Surrogate-model predictions

ML-predicted HSE06 gives the In_Zr-Y_Zr complex in monoclinic ZrO2 a charge-conserving binding energy for In_Zr(0) + Y_Zr(0) → In_Zr–Y_Zr(0) of 1.16 eV. ML-estimated HSE06 predicts that interstitial Cl and a single B atom replacing Ge side by side in alpha-quartz GeO2 (P3121) has a charge-conserving binding energy for B_Ge(0) + Cl_i(+1) → B_Ge–Cl_i(+1) of 1.33 eV. ML-estimated HSE06 predicts that the K_Ga-Ta_Ga complex in wurtzite GaN has a reaction energy gain for K_Ga(0) + Ta_Ga(+2) → K_Ga–Ta_Ga(+2) of 0.65 eV. estimated HSE06 gives a complex of one C atom in place of a host As atom and an extra Cr atom between lattice sites at nearest-neighbour separation in zinc-blende AlAs a binding energy (positive if they attract) (Fermi level at the conduction band's bottom) of 0.21 eV. ML-predicted HSE06 predicts that substitutional tin on the magnesium sublattice next to a Ti_Mg substitution in MgO (Fm-3m) has a binding energy (attraction positive) for Sn_Mg(0) + Ti_Mg(+1) → Sn_Mg–Ti_Mg(+1) of 0.39 eV. estimated HSE06 predicts that the nearest-neighbour configuration of a single Ca atom replacing Si and a single Te atom replacing N in β-Si3N4 has a complex binding energy with E_F at mid-gap of 1.92 eV. ML-predicted HSE06 gives Pt at a Si site next to a Cl atom at an interstitial site in Si-I a binding energy with pair and constituents neutral of 1.46 eV. surrogate HSE06 gives one Sn atom in place of a host Al atom in the first coordination shell of Na occupying one Al site in w-AlN a neutral-state association energy of 4.23 eV. ML-estimated HSE06 predicts that a nearest-neighbor pair of an extra, interstitial N atom and substitutional Se on the O sublattice in monoclinic HfO2 (P21/c) has a binding energy (positive if they attract) (between neutral defects) of 0.36 eV. surrogate HSE06 predicts that a complex of Ni on the Zn site and a Re atom occupying a Zn site in wurtzite ZnO (P63mc) has a binding energy with pair and constituents neutral of 0.06 eV. ML-estimated HSE06 predicts that Li on Al's site next to S on O's site in α-Al2O3 (R-3c) has an energy released by the reaction Li_Al(+1) + S_O(+4) → Li_Al–S_O(+5) of 5.04 eV. ML-estimated HSE06 gives the nearest-neighbour pair of the As-on-La substitution and a single Si atom replacing O in hexagonal La2O3 a binding energy (attraction positive) for As_La(0) + Si_O(+4) → As_La–Si_O(+4) of 2.78 eV. surrogate HSE06 gives S on the O sublattice adjacent to Ga on the O sublattice in α-quartz SiO2 an equilibrium binding energy at the valence band's top of -0.12 eV. ML-estimated HSE06 gives Mo on In's site next to interstitial Fe in CuAu-I ordered InGaAs2 (P-4m2) (an ordered alloy) a binding energy (Fermi level at the valence band's top) of -0.15 eV. ML-estimated HSE06 predicts that an arsenic interstitial beside sulfur substituting for arsenic in zinc-blende GaAs (F-43m) has a fixed-charge binding energy (q = +2) of -0.14 eV. ML-estimated HSE06 gives the nearest-neighbour pair of the B vacancy and substitutional K on the B site in bulk hexagonal BN an energy gain upon K_B(-2) + v_B(-1) → K_B–v_B(-3) of 1.51 eV. ML-estimated HSE06 gives a single Nb atom replacing B in the first coordination shell of substitutional La on the B site in zinc-blende BAs a binding energy for E_F pinned at the conduction band's bottom of 0.21 eV. ML-estimated HSE06 predicts that the Zn-on-Ga substitution paired with Se substituting for O at nearest-neighbour distance in β-Ga2O3 has a fixed-charge binding energy for Se_O(+2) + Zn_Ga(-1) → Se_O–Zn_Ga(+1) of 1.25 eV. estimated HSE06 gives Se in place of one C atom beside a C_Si substitution in 4H-SiC (P63mc) a stabilization energy of the pair in C_Si(0) + Se_C(+2) → C_Si–Se_C(+2) of 1.04 eV. ML-predicted HSE06 gives substitutional Ga on the Ge site and an interstitial O atom side by side in diamond-cubic Ge a complex binding energy for total charge -1 of 0.12 eV. ML-estimated HSE06 gives the Cl_O-Sb_Ti complex in anatase TiO2 a fixed-charge binding energy (q = +4) of -0.45 eV. surrogate HSE06 gives the Sc_Ga-Ga_i complex in zinc-blende GaSb a reaction energy gain for Sc_Ga(0) + Ga_i(+3) → Sc_Ga–Ga_i(+3) of 0.29 eV. ML-estimated HSE06 gives a nearest-neighbor pair of substitutional silicon on the sulfur sublattice and niobium substituting for tungsten in tungstenite (WS2) (P63/mmc) a binding energy in the neutral charge state of 0.2 eV. surrogate HSE06 predicts that the Sc_Zr substitutional defect and the Y-on-Si substitution on neighbouring sites in zircon, ZrSiO4 has a binding energy (positive if they attract) (between neutral defects) of 0.91 eV.